{"compound": "Mg5Rh2Pt", "space_group": "I4/mmm, #139", "method": "ML-r2SCAN meta-GGA", "permittivity at 633 nm (ε1)": -7.7}
{"compound": "Fe2CoPt3", "space_group": "P4/mmm, #123", "method": "ML-r2SCAN meta-GGA", "permittivity at 633 nm (ε1)": -1.5}
{"compound": "Pt3Sn4", "space_group": "R-3m", "method": "ML-r2SCAN meta-GGA", "permittivity at 633 nm (ε1)": -2.3}
{"compound": "Pd4ZnSi", "space_group": "Pnma, #62", "method": "ML-r2SCAN meta-GGA", "permittivity at 633 nm (ε1)": -5.4}